# Learned estimates of DFT results

[ML-r2SCAN] Zr2Sc3GeAu3 in Cmmm: G-modulus = 43.5 GPa